C16H15Cl2SbO2S (space group #2)
functional: ML-r²SCAN+rVV10
average electron effective mass: 5.8 m0

Bi2Te2S (space group #166)
functional: ML-r²SCAN+D4
mean κ_lat at 300 K with no phonon–isotope scattering (r2SCAN phonon BTE): 1.98 W/mK

Pb3Os on amorphous ZrO2
functional: ML-DFT-r2SCAN
remark: a learned potential made the glass
work of separation W_sep without relaxation: 0.22 J m-2

Nb2Pd3Se8 (space group #55), vanadium-for-Pd substitution
functional: ML-r²SCAN with HSE06 band edges
remark: further charges may be stable
(0/+) CTL above the VBM: 0.67 eV

amorphous S0.53Ge0.33P0.14
functional: ML-r²SCAN+rVV10
remark: a learned potential made the glass
Young's modulus of elasticity: 24.2 GPa

cubic CsPbCl3 (110) covered by hexagonal CdS (10-10)
functional: ML-r²SCAN+rVV10
remark: this method failed a lab check
work of separation: 0.40 J m-2

crystalline Cd/amorphous ZrO2 interface, with 4.5 O/nm² at the interface
functional: ML-DFT-r2SCAN
remark: a learned potential made the glass; this method failed a lab check
metal gate effective work function: 4.86 eV

Cu3Cr2O9 (013) (space group #62)
functional: ML-DFT-r2SCAN
ionization energy: 7.21 eV